Exercise 4. Use the fact that the ML-estimated lattice thermal conductivity of Mn<sub>0.42</sub>Fe<sub>2.58</sub>C is 5.0 W/(m K).